# Surrogate-model predictions for possibly hypothetical materials (not simulated directly)

Crystal & Symmetry & Method & Result \\
\hline
triclinic magnesium silver fluoride MgAg2F6 & #2 & ML-r²SCAN+rVV10 & highest phonon frequency 548 cm-1 \\
tetragonal La-Cu-Fe compound LaCu8Fe4 & #139 & ML-r²SCAN & reflectance (550 nm) 56 % \\
LuScTl2O6 & R3 & ML-r²SCAN & hole mass (in the ab plane) 2.9 m_e \\
Ba2MgCl6 & P21/c & ML-r²SCAN+rVV10 shifted to the HSE06 gap & estimated onset above band gap 0.17 eV \\